Surrogate-model predictions

ML-predicted r2SCAN+rVV10 predicts that In(001) deposited on Fe3Al(100) has a work of separation per unit area of 2.3 J/m2.
ML-predicted r2SCAN+rVV10 predicts that RbO(001) deposited on Ba2ZnN2(001) has a work of separation per unit area of 0.4 J/m2.